Estimated by a model fitted to DFT

{"compound": "bixbyite indium sesquioxide", "system": "complex of a Ca-on-In substitution and a Ca-on-In substitution", "method": "ML-predicted HSE06", "remark": "shallow levels aren't counted", "transition level above valence band (-1/-2) [eV]": 1.41}
{"compound": "wurtzite beryllia", "space_group": "P6_3mc, No. 186", "system": "complex of a Nb-on-Be substitution and a Be self-interstitial", "method": "surrogate HSE06", "binding energy (positive if they attract) (Nb_Be(+3) + Be_i(+2) → Nb_Be–Be_i(+5)) [eV]": -3.22}
{"compound": "monoclinic HfO2", "space_group": "P21/c", "system": "W on Hf's site next to interstitial vanadium (V, which isn't a vacancy)", "method": "estimated HSE06", "binding energy (positive if they attract) (W_Hf(+2) + vanadium_i(+3) → W_Hf–vanadium_i(+5)) [eV]": -1.05}
{"compound": "gallium(III) antimonide (GaSb)", "system": "migration of the Na_Ga–Va_Ga pair, q = -3", "method": "ML-estimated HSE06", "migration barrier [eV]": 2.03}